Machine-learning estimates, not calculations

surrogate r²SCAN+rVV10 run on Ru (0001)/PtSi (210) (remark: this method has passed no lab check, and failed one on pairs that react) finished: work of separation = 3.34 J/m²